1. barium titanium tungsten oxide BaTiWO₆ [P312], evaluated at temperature T = 300 K: ML-r2SCAN meta-GGA isotopically pure lattice thermal conductivity 2.35 W/(m K)
2. potassium zirconium tantalum germanide K₃Zr₆Ta₁₀Ge₈ [P2₁/c], (10-1) face: ML-r2SCAN meta-GGA adsorption energy of OH calculated with the r²SCAN functional -1.85 eV
3. CoNi6Pb [P4/nmm]: ML-r2SCAN meta-GGA formation energy from the elements 0.10 eV per atom
4. MgZn₂Sn₃As₂P₄ [P4nc]: ML-r2SCAN meta-GGA directionally averaged lattice thermal conductivity κ_l at 300 K for a monoisotopic composition (Peierls–Boltzmann equation, r2SCAN) 15.4 W/(m K)
5. TaSb₇As₈N₁₆O₁₆ [P2₁], (010) face: ML-r2SCAN meta-GGA ionization potential (IP) 6.59 eV
6. Ba₄Ac₂Pd₂Rh₃O₁₈ [P4mm]: ML-HSE06 hybrid DFT estimated band gap 0.04 eV
7. titanium vanadium chromium oxide Ti₁₀V₆Cr₄O₃₅ [Pbcn]: ML-HSE06 hybrid DFT estimated band gap 1.87 eV
8. N₃O₃F₃ [R-3]: ML-HSE06+D3 formation energy from the elements -0.37 eV per atom